Machine-learning estimates, not calculations

silicon-I, vanadium in an interstitial position adjacent to vanadium in an interstitial position
functional: estimated HSE06
binding energy (positive if they attract) (vanadium_i(0) + vanadium_i(+1) → vanadium_i–vanadium_i(+1)): 1.26 eV

zinc-blende GaAs, Fe_Ga-Te_As pair
functional: ML-predicted HSE06
remark: shallow levels aren't counted
+1/0 level relative to the VBM: 0.11 eV

monoclinic ZrO2, P on O's site next to a vacancy of O
functional: ML-predicted HSE06
remark: shallow levels aren't counted
+7/+5 thermodynamic level (from VBM): 1.78 eV

ordered crystalline IGZO (P2/m, No. 10), interstitial vanadium diffusion, 5+ charge state
functional: ML-estimated DFT-r2SCAN
migration barrier: 1.57 eV